# Approximate values from a learned model for possibly hypothetical materials (not simulated directly)

Calculations on a GaAs/Al<sub>0.5625</sub>Ga<sub>0.4375</sub>As<sub>0.0625</sub>P<sub>0.9375</sub> heterostructure, coherently strained to (001)-oriented GaAs with ML-HSE06 + spin-orbit coupling yield a predicted energy gap of the first layer of 1.30 eV.
Calculations on AgCr<sub>18</sub>In<sub>2</sub>Sn<sub>2</sub>Ta<sub>21</sub>Yb (space group No. 160) with ML-DFT-r2SCAN yield a wavelength of the reflectance dip of 552 nm.